Estimates for ideal, clean interfaces

We ran ML-r2SCAN+rVV10 on ErMg(110)/GeS(100) (remark: this method failed a lab check: work of separation) and found that its work of separation is 1.97 J m-2.

We ran ML-r2SCAN+rVV10 on P-6m2 GaSe(0001) on Cmcm Ta3N5(001) and found that its work of separation is 0.4 J m-2.

We ran ML-r2SCAN+rVV10 on Sn(110)/ZnSb(010) (remark: this method failed a lab check: work of separation) and found that its work of separation is 0.85 J m-2.

We ran ML-r2SCAN+rVV10 on Ga(010) on Ni2B(112) (CuAl2 structure) (remark: this method has passed no lab check, and failed one on pairs that react) and found that its work of separation is 3.22 J m-2.

We ran ML-r2SCAN+rVV10 on LuS(100)/AlInAs$_{2}$(112) [zincblende (110)] (remark: this method failed a lab check: work of separation) and found that its work of separation is 1.01 J m-2.

We ran ML-r2SCAN+rVV10 on Pt3Sn(111) on TaN(10−10) (tungsten carbide structure) (remark: this method has passed no lab check, and failed one on pairs that react) and found that its work of separation is 1.57 J m-2.

When Pnma NiGe(101) on Pnma TlF3(101) is calculated with ML-r2SCAN+rVV10 (remark: this method failed a lab check: work of separation), the work of separation is 2.72 J m-2.

We ran ML-r2SCAN+rVV10 on Bi$_{2}$Ru$_{2}$O$_{7}$(110)/YIr$_{2}$(110) and found that its work of separation is 3.02 J m-2.

When TaSe$_{3}$(10$\bar{2}$)/SrGd$_{2}$O$_{4}$(001) is calculated with ML-r2SCAN+rVV10 (remark: this method failed a lab check: work of separation), the work of separation is 0.91 J m-2.

When MoN(10$\bar{1}$0)/Ca$_{3}$WO$_{6}$(001) is calculated with ML-r2SCAN+rVV10 (remark: this method failed a lab check: work of separation), the work of separation is 2.44 J m-2.

We ran ML-r2SCAN+rVV10 on Mo$_{5}$Si$_{3}$(110)/Pt$_{3}$Si(110) and found that its work of separation is 4.12 J m-2.

We ran ML-r2SCAN+rVV10 on monoclinic MoO$_{2}$(10$\bar{1}$)/PbBr$_{2}$(001) (remark: this method failed a lab check: work of separation) and found that its work of separation is 0.34 J m-2.

We ran ML-r2SCAN+rVV10 on NaH(100)/InSb(110) and found that its work of separation is 0.35 J m-2.

When Sc$_{3}$InN(110)/Co$_{2}$MnSi(110) is calculated with ML-r2SCAN+rVV10, the work of separation is 2.56 J m-2.

When In(110)/SrF$_{2}$(110) is calculated with ML-r2SCAN+rVV10 (remark: this method failed a lab check: work of separation), the work of separation is 0.35 J m-2.

When NaRhO$_{2}$(0001)/cubic ZrO$_{2}$(111) is calculated with ML-r2SCAN+rVV10, the work of separation is 0.77 J m-2.